compound & space group & case & method & ionization potential [eV] \\
\hline
LiAc2RbO4 & P-1 & (10-1) surface & ML-DFT (r2SCAN) & 3.49 \\
RhSbTe (100) & P2_13 & - & ML-r²SCAN+rVV10 & 4.94 \\